Estimated by a model fitted to DFT

Compound  Method  Remark  Work of separation [J/m²]
Pd₇Se₂(001)/copper scandium oxide (11-20) interface  ML-estimated r2SCAN+rVV10  this method failed a lab check: work of separation  1.3
zirconium(0001)/actinium dihydride (111) interface  ML-estimated r2SCAN+rVV10  -  2.1
P6222 NbGe2(0001) on I4/mmm In(101)  ML-estimated r2SCAN+rVV10  -  1.7
Pnma SrNbO3(010) on I-42d CuBS2(110)  ML-estimated r2SCAN+rVV10  this method failed a lab check: work of separation  1.1
ytterbium disilicide (11-20)/rubidium hexachlorotellurate (100) interface  ML-estimated r2SCAN+rVV10  this method failed a lab check: work of separation  0.3
trivanadium silicide (110)/CaAg(010) interface  ML-estimated r2SCAN+rVV10  -  2
P213 PtAl(110) on Pm-3n Mo3Si(110)  ML-estimated r2SCAN+rVV10  -  4.8
palladium diantimonide (111)/Ba₂PCl(01-12) interface  ML-estimated r2SCAN+rVV10  this method failed a lab check: work of separation  1.2
LaCu₂(0001)/ε-GaSe(0001) interface  ML-estimated r2SCAN+rVV10  this method failed a lab check: work of separation  0.8
YGa₂(0001)/V₆Si₅(011) interface  ML-estimated r2SCAN+rVV10  -  2.6
RbLaS₂(0001)/rubidium azide (100) interface  ML-estimated r2SCAN+rVV10  -  0.2
Pa-3 PdAs2(111) on Fm-3m Ag(111)  ML-estimated r2SCAN+rVV10  -  1.8
P63/mmc Na3As(10-10) on R3m GeTe(11-20)  ML-estimated r2SCAN+rVV10  -  0.5
LiRhO₂(0001)/copper aluminum ditelluride (103) interface  ML-estimated r2SCAN+rVV10  -  0.6
BaNb₄O₆(100)/niobium(110) interface  ML-estimated r2SCAN+rVV10  -  3.3
Ir(111) on CaTiO3(100) (orthorhombic perovskite structure)  ML-estimated r2SCAN+rVV10  this method failed a lab check: a work of adhesion's change between two substrates  1.1
Fm-3m Cs2GeF6(110) on Pnnm RuSb2(110)  ML-estimated r2SCAN+rVV10  -  0.3
nickel monosilicide (111)/LuMg(100) interface  ML-estimated r2SCAN+rVV10  -  3.8
copper aluminum ditelluride (110)/RbNdS₂(0001) interface  ML-estimated r2SCAN+rVV10  -  0.2
Pm-3m ScAl3(111) on Fm-3m Ag(100)  ML-estimated r2SCAN+rVV10  -  2.2
titanium aluminide (101)/LaRh₂(110) interface  ML-estimated r2SCAN+rVV10  -  3.6
TaNi₂(001)/Y₂BiO₂(103) interface  ML-estimated r2SCAN+rVV10  -  2.4
titanium monoboride (001)/holmium monosulfide (100) interface  ML-estimated r2SCAN+rVV10  -  2.1
HgIn(01-12)/barium trisulfide (001) interface  ML-estimated r2SCAN+rVV10  this method failed a lab check: work of separation  0.5